ML-r2SCAN gives orthorhombic Ra₂NaAcBi₂As₂O₁₃ (P222₁) a second-order elastic constant C66 of 47.5 GPa.